Compound; Space group; Method; Remark; Result
crystalline Mo3VN4 on amorphous ZrO2; -; ML-DFT (r2SCAN); a learned potential made the glass; unrelaxed work of separation 2.14 J/m^2
rhombohedral KLiTeBr6; R3; ML-r²SCAN+rVV10; -; predicted VBM–CBM gap 2.78 eV